A H(i) center in triclinic Ca2(Se2O5)(SeO3) [P-1] was studied in ML-HSE (remark: further charges may be stable), where its (+1/0) thermodynamic transition level above the valence band edge equals 2.79 eV. Within ML-HSE, a S(As) center in tetragonal AgAl3As2S2 [P-4m2] (remark: further charges may be stable) is found to have a (+1/0) thermodynamic transition level above the valence band edge of 2.18 eV. Within ML-HSE, an Ag(Cu) center in monoclinic CuCdAlTe3 [Cm] (remark: further charges may be stable) is found to have a (+1/0) thermodynamic transition level above the valence band edge of 0.01 eV. A Nb(Ti) center in monoclinic Ca2Ti3O8 [C2/m] was studied in ML-r2SCAN with HSE06 band edges (remark: further charges may be stable), where its (+1/0) thermodynamic transition level above the valence band edge equals 3.74 eV. A P(S) center in tetragonal KNa2PS4 [P-42_1c] was studied in ML-DD-RSH-CAM (remark: further charges may be stable), where its (+1/0) thermodynamic transition level above the valence band edge equals 1.80 eV. A C(As) center in tetragonal MgAs4 [P4_12_12] was studied in ML-r2SCAN with HSE06 band edges (remark: further charges may be stable), where its (+1/0) thermodynamic transition level above the valence band edge equals 0.38 eV. Within ML-r2SCAN with HSE06 band edges, interstitial O in Li9Mn10O20 [P-1] (remark: further charges may be stable) is found to have a (+1/0) thermodynamic transition level above the valence band edge of 0.81 eV. Within ML-DD-RSH-CAM, Mg on Al's site in InAlP2 [P-4m2] (remark: further charges may be stable) is found to have a (+1/0) thermodynamic transition level above the valence band edge of 0.01 eV. A N(Sn) center in chalcopyrite MgSnSb2 was studied in ML-HSE (remark: further charges may be stable), where its (+1/0) thermodynamic transition level above the valence band edge equals 0.44 eV. Ba on Cs's site in Cs3IO5 [Cmcm] was studied in ML-r2SCAN with HSE06 band edges (remark: further charges may be stable), where its (+1/0) thermodynamic transition level above the valence band edge equals 2.88 eV. A Pd(Mg) center in monoclinic SrLaMgTaO6 [Pc] was studied in ML-HSE (remark: further charges may be stable), where its (+1/0) thermodynamic transition level above the valence band edge equals 2.74 eV. Within ML-r2SCAN with HSE06 band edges, a H(i) center in tetragonal Sr4SiCl4 [P4_2/n] (remark: further charges may be stable) is found to have a (+1/0) thermodynamic transition level above the valence band edge of 0.80 eV.